Source of all values: a machine-learned model estimating the named method's output, not calculations or measurements. Some random noise has been added.

Density functional theory with estimated HSE06 puts the pairing energy (isolated neutral defects minus neutral pair, positive if bound) for a complex of an interstitial H atom and interstitial Ru at nearest-neighbour separation in SiGe (F-43m) at 1.4 eV.
With exchange and correlation described by estimated HSE06, the complex binding energy (sum of the two neutral formation energies minus that of the neutral pair) for Ru at an interstitial site with Co at an interstitial site as its nearest neighbour in silicon is about 1.1 eV.
We consider a defect pair in SiGe, ordered as zinc blende (the real alloy is random) with a single Zn interstitial next to an interstitial Zr atom, for which the estimated HSE06 pairing energy (isolated neutral defects minus neutral pair, positive if bound) is 1.02 eV.
Estimated HSE06 total cluster binding energy for the vacancy-centred In3ZnV cluster in germanium (remark: all defects neutral): 4.29 eV.
If estimated HSE06 is used for a single Al interstitial and Ga occupying one Si site in adjacent positions in the SiGe (F-43m) lattice, the resulting complex binding energy (sum of the two neutral formation energies minus that of the neutral pair) is 1.8 eV.
Estimated HSE06 defect-pair binding energy (all species neutral, positive for attraction) for the 1NN complex of the V_Si defect with the Ag_Ge substitutional defect in SiGe: 1.93 eV.
Checked the estimated HSE06 neutral-pair binding energy (positive when the pair is more stable than its separate neutral parts) for the 1NN complex of Be at a site normally held by Si with one B atom in an interstitial position in SiGe, ordered as zinc blende (the real alloy is random) and got about 2.01 eV.
This section concerns the Al4V cluster in Si (Fd-3m) after capturing an interstitial O atom (remark: all defects neutral), whose incremental interstitial binding energy in estimated HSE06 is 3.27 eV.
For the defect in Si (Fd-3m) made by adding the Li interstitial to a dopant-vacancy complex of composition Bi4V (remark: all defects neutral), the estimated HSE06 interstitial trapping energy is about 0.6 eV.
The estimated HSE06 functional places the neutral binding energy (referenced to the two isolated neutral defects, positive if pairing is favoured) for the nearest-neighbour pair of substitutional Ta on the Ge site and Sn substituting for Ge in SiGe, ordered as zinc blende (the real alloy is random) at about 0.3 eV.
Note on a complex of interstitial Ni and substitutional Zn at nearest-neighbour separation in Ge (Fd-3m): pair stabilization energy (energy saved by combining two neutral defects into a neutral complex) with estimated HSE06 is 1.6 eV.
For the pair binding energy (energy of the isolated neutral defects minus that of the neutral pair) for interstitial F with Na occupying one Ge site as its nearest neighbour in SiGe, ordered as zinc blende (the real alloy is random), the estimated HSE06 value is about 2.0 eV.
The estimated HSE06 number for the neutral-state binding energy of SiGe, ordered as zinc blende (the real alloy is random) with Ba on the Ge sublattice sitting right next to one P atom in place of a host Si atom is 2.1 eV.
System: interstitial S bound to a vacant site bordered by one Mg in substitutional positions in germanium; functional: estimated HSE06; trap binding energy (last interstitial only, all species neutral, positive if trapped): about 3.5 eV.
The neutral-state binding energy for SiGe, ordered as zinc blende (the real alloy is random) with the C interstitial sitting right next to the Ag_i defect, according to estimated HSE06, is 1.0 eV.
For the Au interstitial trapped by the vacancy-centred Zn3V cluster in Si (Fd-3m), the estimated HSE06 interstitial detachment energy (cost of moving the added interstitial far from the cluster, all species neutral) is about 3.85 eV.
Applied to SiGe, ordered as zinc blende (the real alloy is random) with one Zr atom in place of a host Si atom sitting right next to the Br-on-Si substitution, estimated HSE06 gives the binding energy (neutral pair relative to its separate neutral parts, positive if bound) as 1.0 eV.
Turning to Si (Fd-3m) containing a single vanadium interstitial attached to a vacancy whose nearest neighbours include four B (remark: all defects neutral), the estimated HSE06 interstitial trapping energy amounts to about 3.3 eV.
